Estimated by a model fitted to DFT

Zr(0001)–BaO(001) interface
functional: ML-estimated r2SCAN+rVV10
remark: this method failed a lab check: a work of adhesion's change between two substrates
work of separation: 1.6 J/m²

P-62m TaN(10-10) on P-6m2 WC(11-20)
functional: ML-estimated r2SCAN+rVV10
work of separation: 7.57 J/m²

hexagonal Ti(0001) on top of cubic V$_{3}$Si(111)
functional: ML-estimated r2SCAN+rVV10
work of separation: 4.39 J/m²

trigonal Co$_{2}$AlSi$_{2}$(0001) on top of tetragonal Mo$_{2}$N(101)
functional: ML-estimated r2SCAN+rVV10
work of separation: 4.51 J/m²

Nb(110)–α-cristobalite-structured SiO$_{2}$(111) interface
functional: ML-estimated r2SCAN+rVV10
remark: this method failed a lab check: a work of adhesion's change between two substrates
work of separation: 1.53 J/m²

hexagonal close-packed Lu(10-11) on top of bct In(001)
functional: ML-estimated r2SCAN+rVV10
work of separation: 2.45 J/m²

Ca(111)–YB$_{6}$(111) interface
functional: ML-estimated r2SCAN+rVV10
remark: this method has passed no lab check, and failed one on pairs that react
work of separation: 1.7 J/m²

rhombohedral GeTe(11-20) on top of cubic LiCl(100)
functional: ML-estimated r2SCAN+rVV10
work of separation: 0.25 J/m²

orthorhombic NbB(010) on top of trigonal IrGe$_{4}$(0001)
functional: ML-estimated r2SCAN+rVV10
work of separation: 3.76 J/m²

trigonal HfTe$_{2}$(0001) on top of tetragonal Ta$_{2}$Ni(211)
functional: ML-estimated r2SCAN+rVV10
work of separation: 1.58 J/m²

I4/mmm Pt2Si(112) on P63/mmc Ru(0001)
functional: ML-estimated r2SCAN+rVV10
work of separation: 3.86 J/m²

L12 TmIn$_{3}$(100) on top of face-centered cubic Ag(100)
functional: ML-estimated r2SCAN+rVV10
work of separation: 1.96 J/m²

cubic AuZn(111) on top of antiperovskite Ti$_{3}$AlC(111)
functional: ML-estimated r2SCAN+rVV10
work of separation: 3.21 J/m²

Cu3Au-type VIr$_{3}$(100) on top of monoclinic Sb$_{2}$AsS$_{2}$(20-1)
functional: ML-estimated r2SCAN+rVV10
remark: this method failed a lab check: work of separation
work of separation: 2.86 J/m²

antiperovskite Ti$_{3}$AlC(100) on top of orthorhombic BiInO$_{3}$(010)
functional: ML-estimated r2SCAN+rVV10
remark: this method failed a lab check: work of separation
work of separation: 3.25 J/m²

Bi(0001)–MoO$_{2}$(010) interface
functional: ML-estimated r2SCAN+rVV10
remark: this method has passed no lab check, and failed one on pairs that react
work of separation: 0.44 J/m²

orthorhombic YAlO$_{3}$(110) on top of layered hexagonal MgMoN$_{2}$(0001)
functional: ML-estimated r2SCAN+rVV10
work of separation: 2.61 J/m²

P63/mmc Cr2AlC(0001) on I4/mmm MoSi2(101)
functional: ML-estimated r2SCAN+rVV10
work of separation: 4.61 J/m²

hexagonal ScTe(10-11) on top of WC-type ZrTe(10-10)
functional: ML-estimated r2SCAN+rVV10
work of separation: 0.75 J/m²

cubic TiW(100) [bcc (100)] on top of body-centered cubic K(110)
functional: ML-estimated r2SCAN+rVV10
work of separation: 0.84 J/m²

orthorhombic V$_{2}$C(110) on top of cubic NaBr(110)
functional: ML-estimated r2SCAN+rVV10
remark: this method failed a lab check: work of separation
work of separation: 0.85 J/m²

cubic FeNi$_{3}$(110) on top of tetragonal Ti$_{4}$O$_{5}$(101)
functional: ML-estimated r2SCAN+rVV10
work of separation: 4.12 J/m²

Fd-3m LaRh2(100) on P63mc GaN(11-20)
functional: ML-estimated r2SCAN+rVV10
remark: this method failed a lab check: work of separation
work of separation: 2.3 J/m²

monoclinic MoO$_{2}$(100) on top of hexagonal Ta$_{2}$AlC(0001)
functional: ML-estimated r2SCAN+rVV10
work of separation: 3.27 J/m²